# A fitted model's guesses for materials that may not exist

[ML-HSE] Mo2Na12S3Se12W in P42nm, P_S (remark: further charges may be stable): acceptor level (0/-) above Ev = 1.1 eV
[ML-HSE] Na5O16TbW4 in I41/a, N_O (remark: further charges may be stable; 4f levels left out): acceptor level (0/-) above Ev = 2.4 eV
[ML-HSE] BaBiLaO4 in Imma, La_Bi (remark: further charges may be stable): acceptor level (0/-) above Ev = 2.9 eV
[ML-HSE] Pd3Rb2Se4 in Fddd, Bi_Se (remark: further charges may be stable): acceptor level (0/-) above Ev = 0.8 eV
[ML-r2SCAN with HSE06 band edges] Sm2O3 in C2/m, N on O's site (remark: further charges may be stable; 4f levels left out): acceptor level (0/-) above Ev = 2.0 eV
[ML-r2SCAN with HSE06 band edges] BeP4Si2Zn in I-4, Co_Zn (remark: further charges may be stable): acceptor level (0/-) above Ev = 1.4 eV
[ML-HSE] K2CeAl6BiTe13 in P-1, K on Bi's site (remark: further charges may be stable): acceptor level (0/-) above Ev = 0.4 eV
[ML-HSE] O2Si in P3121, Cr_Si (remark: further charges may be stable): acceptor level (0/-) above Ev = 4.9 eV
[ML-HSE] CaGe2O5 in P-1, Al on Ge's site (remark: further charges may be stable): acceptor level (0/-) above Ev = 1.0 eV
[ML-r2SCAN with HSE06 band edges] ordered GeTe0.75Se0.25 in P-1, Te_Ge (remark: further charges may be stable): acceptor level (0/-) above Ev = 0.4 eV
[ML-r2SCAN with HSE06 band edges] K4MoO5 in P-1, Ta_Mo (remark: further charges may be stable): acceptor level (0/-) above Ev = 1.8 eV
[ML-HSE] Al2GaSb3 in Cc, Sb_Al (remark: further charges may be stable): acceptor level (0/-) above Ev = 1.5 eV